Surrogate-model predictions

ML-r2SCAN+rVV10 predicts that body-centered cubic W(111)/trigonal MgI$_{2}$(01-11) (remark: this method failed a lab check: work of separation) has a work of separation of 1.18 J/m².
ML-r2SCAN+rVV10 gives P4/mmm Sr2Nb5O9(001) on Im-3m Cr(110) a work of separation of 2.1 J/m².
ML-r2SCAN+rVV10 gives tetragonal Pt$_{2}$Si(112)/tetragonal AlInAs$_{2}$(001) [zincblende (100)] (remark: this method failed a lab check: work of separation) a work of separation of 1.41 J/m².
ML-r2SCAN+rVV10 gives cubic LaSn$_{3}$(111)/tetragonal CuAu(101) a work of separation of 1.96 J/m².